* ScGe [Cmcm, no. 63], Ge vacancy (Va_Ge) diffusion, path: the easiest: ML-r2SCAN on a learned potential's paths activation barrier for hopping 0.6 eV
* interface of Al0.5625Ga0.4375P0.25Sb0.75 with Zn0.4375Cd0.4375Mg0.125Se grown on InP(110): ML-HSE06 + spin-orbit coupling (remark: this method failed a lab check) valence band offset (first layer relative to the second layer) 1.5 eV
* CaAl2As2O7 [R-3c, no. 167], H interstitial (H_i): ML-r2SCAN with HSE06 band edges (remark: further charges may be stable) (0/+) charge transition level above the VBM 3.2 eV
* SrY16Mg7O32 [P21/c, no. 14]: ML-DFT (r2SCAN) electron effective mass 0.6 m_e